These calculated values have been blurred a little, so none is exact

When the nearest-neighbour pair of a single Nb atom replacing Hf and Mg on the Hf sublattice in monoclinic HfO2 is calculated with approximate HSE06, the fixed-charge binding energy for Mg_Hf(-2) + Nb_Hf(-1) → Mg_Hf–Nb_Hf(-3) is 0.2 eV.
We ran approximate HSE06 on a nearest-neighbor pair of a vacancy on the Ga site and a Mn_Ga substitution in wurtzite GaN and found that its binding energy (positive if they attract) (Fermi level at mid-gap) is 0.59 eV.
We ran approximate HSE06 on the nearest-neighbour pair of an interstitial O atom and the Si-on-C substitution in 4H-SiC [P63mc] and found that its stabilization energy of the pair in Si_C(0) + O_i(-2) → Si_C–O_i(-2) is -0.07 eV.
We ran approximate HSE06 on In substituting for Si and a single Sn atom replacing Si side by side in silicon and found that its complex binding energy with E_F at mid-gap is -0.17 eV.